Surrogate-model predictions

Hf (0001)/SnO2 (101) was studied in ML-r2SCAN+rVV10 (remark: this method failed a lab check: a work of adhesion's change between two substrates), where its interfacial work of separation equals 6.22 J/m2.
Within ML-r2SCAN+rVV10, hexagonal Pm (0001) grown on orthorhombic YSi (010) is found to have an interfacial work of separation of 1.75 J/m2.
Within ML-r2SCAN+rVV10, trigonal Ti2O (0001) grown on cubic antiperovskite K3AuO (110) (remark: this method failed a lab check: work of separation) is found to have an interfacial work of separation of 0.9 J/m2.
Within ML-r2SCAN+rVV10, Sr (001)/LaPO4 (001) (remark: this method failed a lab check: a work of adhesion's change between two substrates) is found to have an interfacial work of separation of 0.86 J/m2.